Surrogate-model predictions (not first-principles results)

When a-Er0.5Zn0.5O0.91N0.23 deposited on Ge is calculated with ML-r2SCAN with hybrid band edges (remark: a learned potential made the glass; this method failed a lab check; 4f levels left out), the ΔEc (Er0.5Zn0.5O0.91N0.23 minus Ge) is 1.26 eV.